At the ML-r²SCAN level, orthorhombic MgZrSnO4 (Pnma) (temp. 300 K) shows a percentage of the inverse lifetime of heat-carrying phonons due to four-phonon collisions of 9.7. According to ML-r²SCAN, orthorhombic Ta2Pd3S8 (Pbam) (temp. 300 K) has a percentage of the inverse lifetime of heat-carrying phonons due to four-phonon collisions of 5.23.